Ta$_2$VO$_7$(1 1 $\bar{1}$) (space group P2$_1$/c), from the bulk band edges; ML-r2SCAN+U; ionization potential 6.87 eV
Ni$_2$PtS$_6$(1 1 2) (space group C2/m), from the bulk band edges; ML-HSE06; ionization potential 6.19 eV
Sc$_2$Ti$_2$O$_7$(1 0 2) (space group Amm2), from the bulk band edges; ML-r2SCAN; ionization potential 6.96 eV
ZnSnSiO5 (space group Cmme), (110) surface, from the bulk band edges; ML-HSE06; ionization potential 8.73 eV
Ni$_4$CaO$_5$(0 0 1) (space group I4/m), from the bulk band edges; ML-HSE06; ionization potential 5.13 eV
CaGeO$_3$(0 1 $\bar{1}$) (space group P$\bar{1}$), from the bulk band edges; ML-r2SCAN; ionization potential 6.94 eV
TlTiHF$_6$(0 1 0) (space group P1), from the bulk band edges; ML-HSE06; ionization potential 8.91 eV
SnO$_2$(2 0 $\bar{1}$) (space group C2/m), from the bulk band edges; ML-r2SCAN; ionization potential 8.54 eV